Estimates, from a fitted model

# ML-estimated band gap [eV]
Zn<sub>0.92</sub>Hg<sub>0.08</sub>Se (F-43m, cubic) 2.11
Ag<sub>5</sub>AsSe<sub>4</sub>Cl<sub>2</sub> 1.70
Cd<sub>3</sub>AsS<sub>4</sub>I 2.47
KY<sub>4</sub>TlTe<sub>8</sub> 0.88
MnTe<sub>2</sub>(PO<sub>5</sub>)<sub>2</sub> (P2<sub>1</sub>/c, monoclinic) 3.59
NaAgMo<sub>2</sub>O<sub>7</sub> 2.90
Mg<sub>1.8</sub>Si<sub>0.2</sub>GeO<sub>4</sub> (Fd-3m, cubic) 5.84
Cu<sub>2</sub>Zn<sub>0.85</sub>Cd<sub>0.15</sub>GeS<sub>4</sub> (I-4, tetragonal) 2.13
EuAg<sub>2</sub>SnSe<sub>4</sub> 1.53
La3AgSi0.4Ge0.6S7 2.64
Nd<sub>1.85</sub>La<sub>0.15</sub>O<sub>3</sub> 4.93
AgCa<sub>3</sub>SbO<sub>6</sub> 3.33
Al<sub>0.64</sub>In<sub>0.1222</sub>C<sub>0.0078</sub>Ga<sub>0.23</sub>N 4.19
LiSc0.85Yb0.15S2 2.64
YBiClO<sub>2</sub> (P2<sub>1</sub>/m, monoclinic) 3.08
La<sub>0.55</sub>Y<sub>0.45</sub>H<sub>3</sub> 2.23